Neural-network predictions for real and hypothetical materials (not first-principles results):

When triclinic PdIn<sub>2</sub>(WO<sub>4</sub>)<sub>2</sub> in P-1, no. 2 is calculated with ML-HSE06, the predicted band-gap energy is 2.16 eV.

When trigonal ReRuMnB<sub>6</sub> in P-3m1, no. 164 is calculated with ML-r2SCAN, the modulus of elasticity in shear is 229 GPa.

We ran ML-r²SCAN and r²SCAN+rVV10 on rhombohedral BaCu<sub>3</sub>SiHgSbS<sub>7</sub> in R-3m, no. 166 and found that its optical dielectric constant is 8.1.

We ran ML-HSE06 on Mn5VO12 in Pna21 and found that its optical dielectric constant is 7.00.